Crystal & Symmetry & System & Method & Remark & Result \\
\hline
TiTa2N4 & I4/mmm, tetragonal & - & ML-r2SCAN+rVV10 & - & bulk modulus 311 GPa \\
SiGe (Ge fraction 0.125)/InAlAs (In fraction 0.3125), coherently strained to (110)-oriented InP & - & - & ML-HSE06 with spin–orbit coupling & this method failed a lab check & electron barrier from the first layer into the second 0.75 eV \\
melt-quenched amorphous Ta2O5-HfO2-Al2O3 (30.5 mol% Ta2O5 and 11.3 mol% Al2O3, balance HfO2) & - & - & ML-r2SCAN with HSE06's shift & a learned potential made the glass; this method failed a lab check & predicted Tauc gap 4.88 eV \\
amorphous Si80Y13La7 oxynitride with 28% N & - & - & an ML model of a learned potential & - & density 3.23 g/cm³ \\
In4SiP2Te & I-42m, tetragonal & - & ML-r2SCAN+rVV10 & - & formation energy -0.22 eV per atom \\
melt-quenched amorphous GeO2-SiO2-Ga2O3 (40.6 mol% SiO2 and 4.2 mol% Ga2O3, balance GeO2) & - & - & ML-r2SCAN+rVV10 & a learned potential made the glass & density 3.13 g/cm³ \\
TiKRbSeS2 & P21/m, monoclinic & - & ML-r2SCAN+rVV10 & - & electron effective mass 2.04 electron masses \\
Hf5O2N5 & C2/m & - & ML-r²SCAN & - & phonon-limited resistivity at 300 K 48 μΩ cm \\
TlCo2Lu & Pmma, orthorhombic & - & ML-PBEsol & - & bulk modulus 100 GPa \\
monolayer PtSe2 on NbS2 & - & - & ML-r2SCAN+rVV10 & - & unrelaxed work of separation 0.32 J/m² \\
Mg2(BO3)F & R-3c & (10-14) surface, from the bulk band edges & ML-HSE06 & - & ionization energy 7.31 eV \\
Sn(100)/1L PdSe2 & - & - & ML-r2SCAN+rVV10 with HSE06 band edges & this method failed a lab check & electron barrier 0.69 eV \\